Surrogate-model predictions

Q: What does ML-estimated HSE06 give for Ba on W's site next to F on S's site in 2H-WS2?
A: The fixed-charge binding energy for Ba_W(-1) + F_S(+1) → Ba_W–F_S(0) is 2.25 eV.

Q: What does ML-estimated HSE06 give for the first-neighbour pair formed by C at a site normally held by Ga and substitutional Te on the As site in In0.5Ga0.5As, with In and Ga in alternate (001) planes (the real alloy is mostly random)?
A: The Fermi-level-dependent binding energy at the conduction band's bottom is -0.01 eV.

Q: What does ML-estimated HSE06 give for interstitially diffusing C in the +4 charge state in bixbyite In2O3?
A: The migration energy is 1.81 eV.

Task: estimate the ML-HSE06 result for the +6 state of the interstitial Cr atom in monoclinic ZrO2.
Answer: hopping barrier for long-range diffusion 2.08 eV

Task: estimate the ML-estimated HSE06 result for gallium substituting for oxygen beside substitutional boron on the silicon sublattice in low quartz (SiO2).
Answer: binding energy for all-neutral constituents 4.72 eV

Q: What does ML-HSE06 give for the F_i-K_i complex in zinc-blende SiGe (an ordered alloy)?
A: The binding energy when E_F lies at the valence band's top is 0 eV.

Task: estimate the ML-estimated HSE06 result for the first-neighbour pair formed by a single Re atom replacing In and a vacant O site in crystalline InGaZnO4, with Ga and Zn ordered in rows.
Answer: energy lowering upon pairing, Re_In(+4) + v_O(+2) → Re_In–v_O(+6) -1.77 eV

Task: estimate the ML-predicted HSE06 result for the Cd_Zn-Mg_Zn pair in wurtzite ZnO [P63mc].
Answer: binding energy (positive if they attract) (Fermi level at the valence band's top) 0.03 eV

Q: What does ML-predicted HSE06 give for the nearest-neighbour pair of Ti substituting for Sn and an interstitial Mn atom in alpha-SnO (remark: shallow levels aren't counted)?
A: The +2/+1 charge-state transition energy above the VBM is 0.44 eV.

Task: estimate the ML-estimated HSE06 result for a single Ta atom replacing Al and interstitial Cu side by side in alpha-Al2O3.
Answer: association energy for Ta_Al(+1) + Cu_i(+1) → Ta_Al–Cu_i(+2) 0.15 eV

Task: estimate the ML-estimated HSE06 result for a complex of silicon substituting for nitrogen and an iron atom at an interstitial site in β-Si3N4.
Answer: energy gain upon Si_N(-1) + Fe_i(-1) → Si_N–Fe_i(-2) 0.82 eV

Q: What does ML-estimated r2SCAN meta-GGA give for vanadium migration by the interstitial mechanism in SiC [F-43m] (3C, charge +3)?
A: The migration barrier is 2.89 eV.

Q: What does ML-HSE06 give for an interstitial C atom immediately neighbouring one Be atom in place of a host Hf atom in monoclinic HfO2 (remark: shallow levels aren't counted)?
A: The location of ε(-1/-2) above the valence band edge is 4.03 eV.

Task: estimate the surrogate HSE06 result for the first-neighbour pair formed by In at a site normally held by Mo and the C-on-Mo substitution in bulk 2H-MoS2.
Answer: pair binding energy (C_Mo(-1) + In_Mo(-1) → C_Mo–In_Mo(-2)) 0.55 eV

Task: estimate the ML-predicted r2SCAN result for Cu interstitial with charge +1 in HfZrO4 (ordered ferroelectric).
Answer: migration enthalpy 1.14 eV

Q: What does ML-HSE06 give for the C_Ga-Li_i pair in wurtzite GaN (remark: shallow levels aren't counted)?
A: The +1/0 thermodynamic level (from VBM) is 2.9 eV.

Q: What does ML-estimated HSE06 give for Ag on Si's site next to O on Si's site in silicon (remark: shallow levels aren't counted)?
A: The depth of the +1/0 level below the CBM is 0.8 eV.

Task: estimate the ML-estimated HSE06 result for a vacancy left by a missing N atom with Ca substituting for B as its nearest neighbour in c-BN.
Answer: binding energy of the pair in charge state +1 4.25 eV

Q: What does ML-estimated HSE06 give for the 1NN complex of a vacant Si site with interstitial Cu in zircon-type HfSiO4 (remark: shallow levels aren't counted)?
A: The ε(+2/+1) − E_V is 1.04 eV.

Task: estimate the surrogate r2SCAN result for Y_i, q = +3 in wurtzite BeO.
Answer: migration enthalpy 2.04 eV

Task: estimate the ML-estimated HSE06 result for C on O's site next to Zn on Ce's site in ceria (CeO2) [Fm-3m].
Answer: binding energy (positive if they attract) (C_O(+6) + Zn_Ce(0) → C_O–Zn_Ce(+6)) 2.12 eV

Task: estimate the ML-estimated HSE06 result for the Zn_Ge-V_Ge pair in diamond-cubic Ge [Fd-3m] (remark: shallow levels aren't counted).
Answer: E(-1/-2) − E_VBM 0.29 eV

Task: estimate the ML-predicted HSE06 result for a nearest-neighbor pair of chlorine in place of one selenium atom and a Ba_W substitution in 2H-WSe2 (remark: shallow levels aren't counted).
Answer: thermodynamic charge transition level (-2/-3) from the valence band 1.41 eV

Q: What does estimated HSE06 give for C on the O sublattice next to Si at a site normally held by La in rhombohedral LaAlO3?
A: The binding energy (Fermi level at mid-gap) is 2.14 eV.